Estimates, from a fitted model

# ML-estimated band gap [eV]; ML-estimated volume per atom [Å³]; ML-estimated heat of formation [eV/atom]; ML-estimated characteristic Debye temperature [kelvin]
InAs0.85P0.15 (space group F-43m, no. 216) 0.50 27.5 -0.31 250
NaErZnS3 (space group Cmcm, no. 63) 3.2 21.7 -1.69 270
AlS (space group P63/mmc) 2.7 21.1 -1.24 320
ZnAg2S2O6 3.9 13.99 -1.15 250
MgCuTe2 0.80 26.9 -0.53 190
CaCeS3 (space group Pnma, no. 62) 2.1 24.5 -2.26 300
Co2.7Ti0.3B2S6 0.9 15.39 -0.58 390
CaTaAsO2 (space group Pnma) 1.0 15.72 -2.39 330
Sb2As3O12 (space group P21/c, no. 14) 3.8 13.91 -1.46 390
Ba0.9Mn0.1Fe1.79Se3 0.32 25.1 -1.01 190
HoSBr 3.7 28.5 -2.30 190
Cu2As3Br 1.3 22.1 -0.20 220
Nb2CuPS10 1.5 22.6 -0.64 250
Rb2As2PdSe6 1.4 29.4 -0.58 150
FeBr2.7I0.3 1.9 29.3 -0.65 140
Bi0.1In0.9W2AgO8 3.1 12.77 -1.88 300